Estimates, from a fitted model

# ML-estimated band gap energy [electronvolts]; ML-estimated coefficient of thermal expansion [10⁻⁶ K⁻¹]; ML-estimated dielectric constant; ML-estimated bulk modulus [GPa]; ML-estimated atomic volume Ω [Å³/atom]
As0.96Ce0.04Cl3 = 4.0 33.9 5.9 7.4 29.1
Ca6Ru2ON6 = 0.80 13.0 15.7 90 15.21
TaSiBiO6 = 3.7 5.0 56 100 13.24
DyTeBr (P3m1) = 2.1 16.3 11.2 26 33.7
K2Ho2Ti3O10 = 3.4 10.7 67 140 12.57
Cs3Nb9Ru4O32 = 1.7 6.7 34.8 90 14.73
YH18Se9I3 = 2.5 26.4 7.0 11 19.06
CrGe0.85Sn0.15Te3 = 0.34 12.3 17.8 35 27.7
Cs1.9K0.1MgSn3Se8 (P212121) = 1.9 20.1 9.9 17 33.1
NaBa2GaSe4 = 2.7 17.9 12.0 34 29.0
Ga2S2.92Se0.08 = 3.0 9.3 9.5 47 21.6
Sr1.9Ca0.1NiWO6 = 3.2 10.6 17.0 150 12.23
MnCu2SnO4 = 1.7 6.2 10.5 120 12.76
K20As3S15I5 = 2.6 34.1 6.6 16 32.8
HfGaAgSe4 (I-42d) = 1.7 9.5 12.8 38 24.6
Yb0.1Bi1.9O3 = 3.0 13.5 39.3 62 16.44
CaFeBI2O3 = 2.8 13.5 7.4 39 20.8
ZnO0.3Se0.7 = 2.3 7.9 9.8 80 19.14
Al1.9Pt0.1O3 = 5.0 6.6 9.9 240 8.91
HgAlSbSe (R3m) = 0.8 6.1 15.7 54 28.0
LiGa0.1Te2Al0.9 = 2.7 10.5 8.0 32 29.2
AsGeBe = 1.0 9.2 14.8 72 17.79
ZrSe0.6S1.4 = 1.5 12.6 30.7 38 23.4
SmZnSnN3 = 1.9 7.6 19.7 140 13.90
LiHfInS4 = 2.2 11.3 16.5 60 21.5
SmCd3P3 = 0.9 10.7 20.6 64 23.3
Zn0.85Ga0.09P0.15S0.91 = 2.7 8.2 9.2 68 20.0
Pd0.1Os0.9Se2 = 0.8 8.7 17.9 130 18.43
Na2Mg4In2Sn3Se14 = 2.0 12.4 10.7 31 26.9
BaSb = 0.49 15.8 14.2 31 41.2
SrHgSnSe4 = 2.1 14.1 13.7 32 29.0
NdAsS4 = 2.4 12.4 12.1 42 24.0